Neural-network predictions (not first-principles results):

At the ML-r2SCAN with HSE06's shift level, amorphous Co71Si29 oxide (remark: a learned potential made the glass; this method failed a lab check) shows an estimated Tauc gap of 3.98 eV.
According to ML-r2SCAN+rVV10 with HSE06 band edges, the ML MoSSe (S side down)/TiS₂ interface (remark: this method failed a lab check) has an electron barrier of 1.40 eV.
At the ML-DFT (r2SCAN) level, tantalum copper nickel selenide (Ta₈Cu₂Ni₃Se₈) (Fmmm) shows a formation energy of -0.60 eV/atom.
At the ML-DFT (r2SCAN) level, zirconium dissolved at low concentration in face-centered cubic gold shows a heat of solution from its element of -1.84 eV.
At the ML-DFT (r2SCAN) level, RuSiGaAl (Pmmm) shows a plasma frequency of 5.02 eV.
At the ML-DFT (r2SCAN) level, the TiSb/Ge(001) interface shows an interface energy of 0.68 J/m².
According to ML-DFT (r2SCAN), C₃₀H₃₈S₁₂ (P-1) has an electronic permittivity of 3.56.
At the ML-DFT (r2SCAN) level, a neutral v_Nb center in Mn-Nb-Al-V compound Mn₄Nb₁₅Al₉V (Cmmm) (niobium chemical potential at its upper limit) shows a formation energy of 1.83 eV.